ML-r²SCAN+rVV10 and r²SCAN gives Cs2SiGe3As5 (C2) a sum of infrared (IR) band intensities of 881 km/mol.
ML-r²SCAN predicts that CaCu8P4 (I4/m) has a reflectance at the dip minimum of 37 %.
ML-r²SCAN+rVV10 gives P63/mmc Ti(0001) on R-3m Sr3P2O8(01-12) an interface dipole barrier of 2.8 eV.
ML-r²SCAN predicts that Pb2CrN3 (Cmc21) has an average volume per atom of 17 Å³ per atom.
ML-r²SCAN gives Ca3Al2Si4 (C2/m) a smallest eigenvalue of the unscreened plasma frequency tensor of 1.3 eV.
ML-r²SCAN predicts that Ga2AuBa2 (C2/c, no. 15) has a plasmonic quality factor −ε1/ε2 at 633 nm of 0.1.
ML-r²SCAN gives Hf3Mg18ZrZn4Pt6 (P4/mmm) a C44 of 58 GPa.
ML-r²SCAN predicts that Fe15Se19 (R-3c) has a real part of the relative permittivity at 633 nm of 4.
ML-r²SCAN predicts that TaS3 (P-1, no. 2) has a vibrational contribution to the free energy at 1000 K of -296 meV atom⁻¹.
ML-r²SCAN predicts that SrB5S7F3 (Cmc21, no. 36) (300 K) has a κ_lat (c axis) of 1.1 W/mK.
ML-r²SCAN gives Co2GeP (Pmn21) a spin polarisation P(EF) of 31 %.
ML-r²SCAN + spin-orbit coupling predicts that Ga12H12N2O8S (P-1) has a conduction-band spin splitting Δc of 0 meV.